Machine-learning estimates, not calculations

Q: What does ML-DFT-HSE06 give for B on Al's site next to Ca on La's site in rhombohedral LaAlO3 (R-3c) (remark: shallow levels aren't counted)?
A: The Ec − ε(0/−1) is 4.62 eV.

Task: estimate the ML-DFT-HSE06 result for a nearest-neighbor Sb_Hf–Y_Hf pair in monoclinic HZO (Pc) (ordered alloy) (remark: shallow levels aren't counted).
Answer: Ec − ε(+1/0) 5.09 eV

Task: estimate the ML-predicted DFT-HSE06 result for a nearest-neighbor Al_Si–Y_Zr pair in tetragonal zirconium silicate (I4₁/amd) (remark: shallow levels aren't counted).
Answer: Ec − ε(−1/−2) 5.38 eV

Q: What does estimated DFT-HSE06 give for F on O's site next to P on O's site in HfO2 (Pca21) (remark: shallow levels aren't counted)?
A: The Ec − ε(+2/0) is 3.62 eV.

Task: estimate the ML-predicted DFT-HSE06 result for Al on Ga's site next to Mg on In's site in InGaZnO4 (P2/m) (an ordered alloy) (remark: shallow levels aren't counted).
Answer: Ec − ε(0/−1) 2.51 eV

Task: estimate the ML-predicted DFT-HSE06 result for As on O's site next to Sn on Ga's site in beta-Ga2O3 (C2/m) (remark: shallow levels aren't counted).
Answer: Ec − ε(+1/0) 2.14 eV

Task: estimate the ML-DFT-HSE06 result for a nearest-neighbor Coᵢ–Cuᵢ pair in diamond cubic silicon (remark: shallow levels aren't counted).
Answer: Ec − ε(+2/+1) 0.59 eV

Q: What does surrogate DFT-HSE06 give for the complex formed by a vanadium dopant on a Si site and the Ni interstitial in 4H-silicon carbide (remark: shallow levels aren't counted)?
A: The Ec − ε(+1/0) is 1.92 eV.